Machine-learning estimates, not calculations

[estimated r²SCAN+rVV10] TaB(001) [Cmcm]/Ni₃C(101̄4) [R3̄c] interface: separation work = 5.16 J/m2
[estimated r²SCAN+rVV10] Nb₃Si₂(110) [P4/mbm]/ZrSi(001) [Cmcm] interface: separation work = 3.58 J/m2
[estimated r²SCAN+rVV10] Nb₂AlC(0001) [P6₃/mmc]/Pd₂Si(0001) [P6̄2m] interface: separation work = 4.38 J/m2
[estimated r²SCAN+rVV10] Cd(0001) on top of rhombohedral trifluoride-structured AlF₃(101̄0) (remark: this method failed a lab check: a work of adhesion's change between two substrates): ideal work of separation (W_sep) = 0.24 J/m2